Machine-learning estimates

[ML-r2SCAN] Ir [Fm-3m], dilute In solute: E_sol relative to the pure solute element = 0.51 eV